Learned estimates of DFT results

[ML-r2SCAN+rVV10] a-Ta22.9La3.6Te2.1Zr1.5O69.9 (remark: a learned potential made the glass): density = 7.25 g/cm³
[ML-PBEsol] Ag3Bi (I4/mmm), (001) surface: E_vac − E_F = 4.30 eV
[ML-r²SCAN] a-GaSiS (atomic ratio Ga:Si:S = 8:25:67) (remark: a learned potential made the glass): ε(0) = 5.56
[ML-HSE06] Ga13As5O32 (P-1): predicted band gap E_g = 3.68 eV
[ML-r2SCAN with HSE06's shift] a-InGeSbSe (atomic ratio In:Ge:Sb:Se = 3:27:17:53) (remark: a learned potential made the glass; this method failed a lab check): predicted Tauc band gap = 0.97 eV
[ML-r²SCAN] Ag2GaAlO4 (P-3m1), (10-10) surface: ionization energy = 5.44 eV
[ML-r2SCAN+rVV10] Cs5Dy10Cl21F14 (#2), T/K = 300: phonon thermal conductivity of the isotopically pure crystal = 0.66 W/(m·K)
[ML-r2SCAN, from the Fermi surface] Ag2Ba2In (#74): ⟨ħω_p⟩ = 2.84 eV
[ML-HSE06] Zn3ZrO5 (Pc), (010) surface, from the bulk band edges: ionization energy = 7.07 eV
[ML-r²SCAN] Ca2AgPt6 (Fm-3m): predicted band gap E_g = 0.00 eV
[ML-RPBE] NdNi4Si (#65), (010) surface plane: H adsorption energy (RPBE) = -0.59 eV
[ML-r2SCAN+rVV10 with HSE06 band edges] Os(0001)–single-layer GeSe interface (remark: this method failed a lab check): Schottky barrier to the conduction band = 0.86 eV
[ML-r2SCAN+rVV10] bilayer Ba(OH)2(H2O) (remark: this method failed a lab check): reversible work of separation per unit interface area = 0.578 J m⁻²
[ML-r²SCAN] a-Si–Al–O–N (21.9 at.% Si, 16.5 at.% Al, 48.1 at.% O and 13.6 at.% N) (remark: a learned potential made the glass): E_form = -2.51 eV/atom
[ML-r2SCAN+rVV10] BaMgF4 (#36), (010) surface plane: ionization energy = 8.61 eV
[ML-r²SCAN] In21Ga7As9Pd3 (#187): predicted band gap E_g = 0.00 eV
[ML-r2SCAN+rVV10 with HSE06 band edges] orthorhombic CuTe(001)/γ-Sr2GeSe4(010) interface (remark: this method failed a lab check): Schottky barrier to the conduction band = 2.18 eV
[ML-r²SCAN] Cu3In on an a-HfO2 substrate (remark: a learned potential made the glass; this method failed a lab check): effective work function = 4.02 eV
[ML-r2SCAN+rVV10] BeHBr (#36): average electron effective mass = 0.61 m0
[ML-HSE06+SOC] Hg0.625Cd0.375S/In0.3125Al0.6875As on GaSb(110) (remark: this method failed a lab check): conduction-band offset (In0.3125Al0.6875As minus Hg0.625Cd0.375S) = 0.96 eV
[ML-r2SCAN with HSE06 band edges] ZnS (P63mc), Br on S's site, in the growth that favours it most (remark: further charges may be stable): formation energy with the Fermi level at midgap = 0.30 eV
[ML-r²SCAN] LaW2AsO9 (C2/c), (110) surface: ionization energy = 7.50 eV
[ML-HSE06] KLi2Te4P (Cm): clamped-ion dielectric permittivity ε(∞) = 6.55
[ML-r²SCAN] TiAlV2 (#44), (051) surface plane: r²SCAN ΔE_ads(C) = 0.33 eV
[ML-HSE06] SnP2O6 (#15): clamped-ion dielectric permittivity ε(∞) = 2.90
[ML-r2SCAN+rVV10 with HSE06 band edges] tetragonal Zr5Te4(100)/cubic GaP(110) interface (remark: this method failed a lab check): Schottky barrier to the conduction band = 1.05 eV
[ML-r²SCAN] Zr3YPt2CoIn2 (#38): bulk elastic modulus = 131 GPa
[ML-HSE06] Li2AgTiF6 (#71): clamped-ion dielectric permittivity ε(∞) = 2.30
[ML-r2SCAN with HSE06 band edges] Zr2Ag in contact with InGaP2(001) (remark: this method failed a lab check): Schottky barrier to the conduction band = 0.67 eV
[ML-r²SCAN] RuAl in contact with InAlAs2(110): areal energy density of the interface = 1.01 J m⁻²
[an ML model of a dielectric-dependent hybrid+SOC] β-Ga1.25Al0.75O3–β-In0.5Al1.5O3 heterointerface on β-Ga2O3(001) (remark: this method failed a lab check): conduction-band offset (β-Al1.5In0.5O3 minus β-Al0.75Ga1.25O3) = 0.18 eV
[ML-r2SCAN+rVV10 with HSE06 band edges] Fm-3m Ag(111) on Immm Rb2PtS2(011) (remark: this method failed a lab check): Schottky barrier to the conduction band = 1.11 eV